Machine-learning estimates, not calculations

Calculations on tungsten mononitride (10-10) [P-6m2]/antimony selenide (101) [Pnma] with ML-predicted r2SCAN+rVV10 (remark: this method failed a lab check: work of separation) yield an interface separation energy of 0.41 J/m².

Calculations on ZrW2(111) [Fd-3m]/tantalum pentoxide (100) [C2/c] with ML-predicted r2SCAN+rVV10 (remark: this method failed a lab check: work of separation) yield an interface separation energy of 2.64 J/m².

With ML-predicted r2SCAN+rVV10, we obtain for nickel(II) sulfide (11-20) [R3m]/indium monotelluride (111) [Fm-3m] an interface separation energy of 1.07 J/m².

Calculations on AgScO2(0001) [R-3m]/hafnium disulfide (0001) [P-3m1] with ML-predicted r2SCAN+rVV10 yield an interface separation energy of 0.97 J/m².

Calculations on TbMg(111) [Pm-3m]/pentavanadium trisilicide (110) [I4/mcm] with ML-predicted r2SCAN+rVV10 yield an interface separation energy of 2.93 J/m².

Calculations on tungsten diboride (10-12) [P63/mmc]/strontium sulfide (100) [Fm-3m] with ML-predicted r2SCAN+rVV10 (remark: this method failed a lab check: work of separation) yield an interface separation energy of 0.97 J/m².

Calculations on Co2MnSn(111) [Fm-3m]/zirconia(001) [P42/nmc] with ML-predicted r2SCAN+rVV10 (remark: this method failed a lab check: work of separation) yield an interface separation energy of 2.01 J/m².

With ML-predicted r2SCAN+rVV10, we obtain for molybdenum ditelluride (0001) [P63/mmc]/thallium(I) oxide (0001) [R-3m] an interface separation energy of 0.39 J/m².

Calculations on zirconium silicon sulfide (001) [P4/nmm]/potassium tetrafluoroaluminate (001) [P4/mbm] with ML-predicted r2SCAN+rVV10 (remark: this method failed a lab check: work of separation) yield an interface separation energy of 0.18 J/m².

Calculations on P63/mcm Hf5Ge3(10-10) on Fm-3m K2Se(110) with ML-predicted r2SCAN+rVV10 (remark: this method failed a lab check: work of separation) yield an interface separation energy of 1.19 J/m².

With ML-predicted r2SCAN+rVV10, we obtain for barium germanate (001) [P212121]/germanium(111) [Fd-3m] an interface separation energy of 0.67 J/m².

With ML-predicted r2SCAN+rVV10, we obtain for Fm-3m TiC(100) on Cmcm TlI(111) (remark: this method failed a lab check: work of separation) an interface separation energy of 0.47 J/m².

Calculations on Pnma YScO3(001) on Pbam Bi2Al4O9(010) with ML-predicted r2SCAN+rVV10 yield an interface separation energy of 0.63 J/m².

With ML-predicted r2SCAN+rVV10, we obtain for trititanium aluminide (0001) [P63/mmc]/silver aluminum sulfide (103) [I-42d] (remark: this method failed a lab check: work of separation) an interface separation energy of 2.54 J/m².

Calculations on Cmcm ZrSi2(010) on Fm-3m LiI(100) with ML-predicted r2SCAN+rVV10 (remark: this method failed a lab check: work of separation) yield an interface separation energy of 0.72 J/m².

Calculations on beryllium oxide (10−10) (wurtzite structure) with an aluminum(001) overlayer with ML-predicted r2SCAN+rVV10 (remark: this method failed a lab check: a work of adhesion's change between two substrates) yield a work of interfacial separation per unit area of 0.41 J/m².

Calculations on barium fluoride (110) (fluorite structure) with a zinc(0001) overlayer with ML-predicted r2SCAN+rVV10 (remark: this method failed a lab check: a work of adhesion's change between two substrates) yield a work of interfacial separation per unit area of 0.41 J/m².

With ML-predicted r2SCAN+rVV10, we obtain for Ti3B4(001) [Immm]/copper indium oxide (11-20) [R-3m] (remark: this method failed a lab check: work of separation) an interface separation energy of 2.73 J/m².

Calculations on lead chlorofluoride (001) [P4/nmm]/potassium hexafluorosilicate (111) [Fm-3m] with ML-predicted r2SCAN+rVV10 yield an interface separation energy of 0.19 J/m².

Calculations on yttrium orthovanadate (100) (zircon structure) with a CuAu(101) overlayer with ML-predicted r2SCAN+rVV10 (remark: this method failed a lab check: a work of adhesion's change between two substrates) yield a work of interfacial separation per unit area of 0.68 J/m².

With ML-predicted r2SCAN+rVV10, we obtain for I-4 Zr3Te(110) on P63/mmc CrSb(10-10) an interface separation energy of 3.1 J/m².

With ML-predicted r2SCAN+rVV10, we obtain for barium sulfate (100) (baryte structure) with a copper(001) overlayer (remark: this method failed a lab check: a work of adhesion's change between two substrates) a work of interfacial separation per unit area of 0.59 J/m².

With ML-predicted r2SCAN+rVV10, we obtain for tungsten(110) [Im-3m]/SrCaSi(100) [Pnma] (remark: this method failed a lab check: work of separation) an interface separation energy of 1.21 J/m².

Calculations on niobium diantimonide (001) [C2/m]/LaSb5O12(10-14) [R-3m] with ML-predicted r2SCAN+rVV10 (remark: this method failed a lab check: work of separation) yield an interface separation energy of 2.57 J/m².